Surrogate-model predictions

Formula; Symmetry; Case; Method; Remark; Result
zinc-blende AlAs; -; Mo-Na pair (Mo_{Al}–Na_{Al}); estimated HSE06 hybrid DFT; shallow levels aren't counted; transition level above valence band (+1/0) 0.21 eV
wurtzite AlN; -; Va_{N}-mediated Te_{N} diffusion, 2+ charge state; estimated r2SCAN meta-GGA; -; migration barrier 4.87 eV
tetragonal rutile SnO2; -; Fe-Te pair (Fe_{Sn}–Te_{O}); estimated HSE06 hybrid DFT; shallow levels aren't counted; transition level below conduction band (+4/+2) 2.09 eV
cubic BN; F-43m, cubic; Y-vacancy pair (Y_{B}–Va_{B}); ML-HSE06 hybrid DFT; -; binding energy (positive if they attract) (Y_B(0) + v_B(0) → Y_B–v_B(0)) 2.24 eV
monoclinic ZrO2; P21/c, monoclinic; Be-Re pair (Be_{Zr}–Re_{Zr}); ML-estimated HSE06 hybrid DFT; shallow levels aren't counted; transition level above valence band (-3/-4) 5.21 eV
beta-Si3N4; -; In-C pair (In_{Si}–C_{i}); estimated HSE06 hybrid DFT; -; binding energy (positive if they attract) (In_Si(-1) + C_i(+2) → In_Si–C_i(+1)) 1.68 eV
hexagonal La2O3; -; diffusion of interstitial Cu, 1- charge state; ML-predicted r2SCAN meta-GGA; -; migration barrier 0.75 eV
α-quartz GeO2; -; diffusion of interstitial Mn, 1+ charge state; estimated HSE06 hybrid DFT; -; migration barrier 0.31 eV